Estimates, from a fitted model

# ML-estimated enthalpy of formation [eV/atom]; ML-estimated compression modulus [GPa]; ML-estimated melting point [K]; ML-estimated Young's modulus [GPa]
ZrSc (Pm-3m) | -0.11 70 1707 83
PtHg3K2I6Br3 | -0.75 14.4 610 16.9
Pd3Ti5 | -0.45 153 1588 147
NdHg3 (Cmcm) | -0.48 63 1085 52
TbPSe4 | -0.99 37.2 1204 42.5
CrCl2.1Br0.9 | -1.33 20.3 788 35.0
Bi2O5 (P212121) | -0.83 96 1135 120
PrBSb2 | -0.55 78 1422 91